{"compound": "La0.5Bi0.5ScO3–LaAl0.5In0.5O3 heterointerface grown on KTaO3(001)", "method": "an ML model of a dielectric-dependent hybrid with spin–orbit coupling", "remark": "this method failed a lab check", "conduction band offset of the second layer with respect to the first layer [eV]": 1.45}
{"compound": "β-Al0.5Ga1.5O3/β-Al0.75In0.25GaO3 on β-Al1.5In0.5O3(010)", "method": "an ML model of a dielectric-dependent hybrid with spin–orbit coupling", "remark": "this method failed a lab check", "conduction band offset of the second layer with respect to the first layer [eV]": 0.03}
{"compound": "YInO3/SrSnO3 on NaTaO3(001)", "method": "an ML model of a dielectric-dependent hybrid with spin–orbit coupling", "remark": "this method failed a lab check", "conduction band offset of the second layer with respect to the first layer [eV]": -1.24}
{"compound": "Y0.5Bi0.5ScO3/KTaO3 on La0.5Y0.5ScO3(001)", "method": "an ML model of a dielectric-dependent hybrid with spin–orbit coupling", "remark": "this method failed a lab check", "conduction band offset of the second layer with respect to the first layer [eV]": -1.31}
{"compound": "β-(Al0.75Ga0.25)2O3–β-AlGaO3 heterointerface grown on β-Al0.5Ga1.5O3(010)", "method": "an ML model of a dielectric-dependent hybrid with spin–orbit coupling", "remark": "this method failed a lab check", "conduction band offset of the second layer with respect to the first layer [eV]": -0.40}
{"compound": "BaZrO3–Ba0.5Pb0.5TiO3 heterointerface grown on Ba0.5Pb0.5SnO3(001)", "method": "an ML model of a dielectric-dependent hybrid with spin–orbit coupling", "remark": "this method failed a lab check", "conduction band offset of the second layer with respect to the first layer [eV]": -1.62}
{"compound": "BaZr0.5Ti0.5O3/Sr0.5Ca0.5Zr0.5Ti0.5O3 on Y0.5Bi0.5ScO3(001)", "method": "an ML model of a dielectric-dependent hybrid with spin–orbit coupling", "remark": "this method failed a lab check", "conduction band offset of the second layer with respect to the first layer [eV]": 0.29}
{"compound": "β-(In0.125Ga0.875)2O3–β-Al0.75In0.5Ga0.75O3 heterointerface grown on β-Al1.25Ga0.75O3(−201)", "method": "an ML model of a dielectric-dependent hybrid with spin–orbit coupling", "remark": "this method failed a lab check", "conduction band offset of the second layer with respect to the first layer [eV]": 0.20}
{"compound": "PbZrO3–La0.5Bi0.5InO3 heterointerface grown on BaZrO3(001)", "method": "an ML model of a dielectric-dependent hybrid with spin–orbit coupling", "remark": "this method failed a lab check", "conduction band offset of the second layer with respect to the first layer [eV]": 0.36}
{"compound": "β-(In0.125Ga0.875)2O3–β-AlGaO3 heterointerface grown on β-Al0.75Ga1.25O3(010)", "method": "an ML model of a dielectric-dependent hybrid with spin–orbit coupling", "remark": "this method failed a lab check", "conduction band offset of the second layer with respect to the first layer [eV]": 1.43}
{"compound": "β-(Al0.375Ga0.625)2O3–β-(Al0.625Ga0.375)2O3 heterointerface grown on β-Al0.5Ga1.5O3(010)", "method": "an ML model of a dielectric-dependent hybrid with spin–orbit coupling", "remark": "this method failed a lab check", "conduction band offset of the second layer with respect to the first layer [eV]": 0.53}
{"compound": "K0.5Ag0.5NbO3–LaAlO3 heterointerface grown on Ba0.5Pb0.5Hf0.5Ti0.5O3(001)", "method": "an ML model of a dielectric-dependent hybrid with spin–orbit coupling", "remark": "this method failed a lab check", "conduction band offset of the second layer with respect to the first layer [eV]": 2.17}
{"compound": "SrSnO3–YLuO3 heterointerface grown on NdScO3(001)", "method": "an ML model of a dielectric-dependent hybrid with spin–orbit coupling", "remark": "this method failed a lab check", "conduction band offset of the second layer with respect to the first layer [eV]": 3.20}
{"compound": "β-Al1.25In0.5Ga0.25O3–β-Ga2O3 heterointerface grown on β-Al1.5In0.5O3(001)", "method": "an ML model of a dielectric-dependent hybrid with spin–orbit coupling", "remark": "this method failed a lab check", "conduction band offset of the second layer with respect to the first layer [eV]": -0.43}
{"compound": "β-(In0.25Ga0.75)2O3–β-AlIn0.5Ga0.5O3 heterointerface grown on β-Ga2O3(001)", "method": "an ML model of a dielectric-dependent hybrid with spin–orbit coupling", "remark": "this method failed a lab check", "conduction band offset of the second layer with respect to the first layer [eV]": 0.46}
{"compound": "β-Al0.25In0.25Ga1.5O3–β-Al1.5In0.25Ga0.25O3 heterointerface grown on β-AlGaO3(001)", "method": "an ML model of a dielectric-dependent hybrid with spin–orbit coupling", "remark": "this method failed a lab check", "conduction band offset of the second layer with respect to the first layer [eV]": 0.92}